Estimated by a model fitted to DFT

[surrogate HSE06 hybrid DFT] 4H-CSi, scandium-for-silicon substitution complexed with a zinc-for-silicon substitution: association energy (positive means attraction) for (Sc_Si–Zn_Si)⁻³ formed from Sc_Si⁻¹ + Zn_Si⁻² = -0.9 eV